Estimates for ideal, clean interfaces

| formula | theory | remark | ideal work of separation [J m-2] |
|---|---|---|---|
| Zr(0001) on top of TaSi2(0001) | ML-r2SCAN+rVV10 | this method has passed no lab check, and failed one on pairs that react | 4.4 |
| P63/mmc Ti3AlC2(0001) on R-3m Pt3Te4(0001) | ML-r2SCAN+rVV10 | - | 2.7 |
| KDyS2(0001) [R-3m]/GdTaO4(010) [P2/c] junction | ML-r2SCAN+rVV10 | - | 0.3 |
| Pt(111) [Fm-3m]/Pd3B(010) [Pnma] junction | ML-r2SCAN+rVV10 | - | 3.1 |
| TmTl(111) [Pm-3m]/NbAs(001) [I4_1md] junction | ML-r2SCAN+rVV10 | - | 2.9 |
| HfO2(001) [P4_2/nmc]/GaF3(01-12) [R-3c] junction | ML-r2SCAN+rVV10 | - | 1.7 |
| TiRu(111) [Pm-3m]/TaS2(0001) [P6_3/mmc] junction | ML-r2SCAN+rVV10 | - | 2.7 |
| NbGe2(10-10) [P6_222]/Ca2SiO4(110) [Pnma] junction | ML-r2SCAN+rVV10 | this method failed a lab check: work of separation | 1 |
| La2O2Se(01-11) [P-3m1]/CuGaS2(101) [I-42d] junction | ML-r2SCAN+rVV10 | - | 0.5 |
| ZrGe(001) [Pnma]/Hf5Ge3(0001) [P6_3/mcm] junction | ML-r2SCAN+rVV10 | - | 3.2 |
| ZrN(100) [Fm-3m]/AgAlS2(103) [I-42d] junction | ML-r2SCAN+rVV10 | this method failed a lab check: work of separation | 1.3 |
| FeCo(110) [Pm-3m]/MoO2(010) [P2_1/c] junction | ML-r2SCAN+rVV10 | - | 2.2 |
| LuS(100) [Fm-3m]/PbS(100) [Fm-3m] junction | ML-r2SCAN+rVV10 | this method failed a lab check: work of separation | 1.1 |
| ScSe(100) [Fm-3m]/Cr3Si(100) [Pm-3n] junction | ML-r2SCAN+rVV10 | - | 2.1 |
| Ac(110) [Fm-3m]/Mo(111) [Im-3m] junction | ML-r2SCAN+rVV10 | - | 2.9 |
| Pt(001) on top of Al2SiO5(001) | ML-r2SCAN+rVV10 | this method failed a lab check: a work of adhesion's change between two substrates | 1 |